Machine-learning estimates, not calculations

P-3m1 Ta2C(01-11)/F-43m InP(110)
functional: estimated r2SCAN+rVV10
remark: this method failed a lab check: work of separation
work of separation: 1.94 J m⁻²

P4/mbm Nb3Si2(110)/Cmcm ZrGe2(021)
functional: estimated r2SCAN+rVV10
work of separation: 3.39 J m⁻²

P-62m Pd2Ge(10-10)/Pm-3m PaIr3(111)
functional: estimated r2SCAN+rVV10
work of separation: 3.48 J m⁻²

Pm-3m ScPd3(111)/P-3m1 CaCd2P2(0001)
functional: estimated r2SCAN+rVV10
remark: this method failed a lab check: work of separation
work of separation: 1.71 J m⁻²

P6422 TaSi2(10-11)/Pm-3m HfRu(110)
functional: estimated r2SCAN+rVV10
work of separation: 4.21 J m⁻²

Pnma GdScO3(001)/R-3m RbYS2(10-14)
functional: estimated r2SCAN+rVV10
work of separation: 0.83 J m⁻²

Pm-3m YZn(100) on Pnma Mg2SiO4(100)
functional: estimated r2SCAN+rVV10
remark: this method failed a lab check: work of separation
work of separation: 1.26 J m⁻²

R-3m Bi2Te2S(0001) on F-43m ZnTe(111)B
functional: estimated r2SCAN+rVV10
work of separation: 0.28 J m⁻²

Pm-3m Fe4N(100)/Fd-3m ZnGa2O4(100)
functional: estimated r2SCAN+rVV10
remark: this method failed a lab check: work of separation
work of separation: 3.69 J m⁻²

Pm-3m K3OI(100)/Pnma Ba3GeO(010)
functional: estimated r2SCAN+rVV10
work of separation: 0.89 J m⁻²

Fm-3m ScB12(100) on Im-3m Nb(100)
functional: estimated r2SCAN+rVV10
work of separation: 5.16 J m⁻²

Fm-3m Co2FeSi(110)/Fm-3m Au(100)
functional: estimated r2SCAN+rVV10
work of separation: 3.03 J m⁻²

Fm-3m Ir(110)/P-4m2 AlInP2(112) [zincblende (110)]
functional: estimated r2SCAN+rVV10
remark: this method failed a lab check: work of separation
work of separation: 3.26 J m⁻²

I41/amd Sn(101)/Imm2 SrSi6N8(110)
functional: estimated r2SCAN+rVV10
remark: this method failed a lab check: work of separation
work of separation: 1.57 J m⁻²

Pm-3m TiRe(110)/R-3m KErS2(0001)
functional: estimated r2SCAN+rVV10
remark: this method failed a lab check: work of separation
work of separation: 0.41 J m⁻²

P-3m1 La2O2Se(0001)/P63mc PbI2(0001) [4H polytype]
functional: estimated r2SCAN+rVV10
work of separation: 0.22 J m⁻²